Neural-network predictions for materials that may not exist (not simulated directly)

Crystal	Space group	Theory	V/N [Å³ per atom]
SrScC	C2/m, #12	ML-r2SCAN	24.9
Hf3Mg3AlGa3Cu24	I4/mmm	ML-r2SCAN	13.2
Ti6Co3Si2Ir7	P63/mmc	ML-r2SCAN	13.7
Mn2Ga2Sn	C2/m, #12	ML-r2SCAN	17.8
NaLi2Mn4As3S	P4mm, #99	ML-r2SCAN	18.7
Li4IrPdCu2H12	R-3m, #166	ML-r2SCAN	8.24
Rb2NiSe3	I4/mmm, #139	ML-r2SCAN	31.0
Al2I3	P21/c, #14	ML-r2SCAN+rVV10	38.0
Cu3Zn(OH)6Cl2	P-3m1	ML-r2SCAN+U	10.5
Hf2Cu3	Pm	ML-r2SCAN	15.9
La6Pa2TaN9	I4mm	ML-r2SCAN	16.6
Sr2Si5N8	Pmn21, #31	ML-r2SCAN	12.2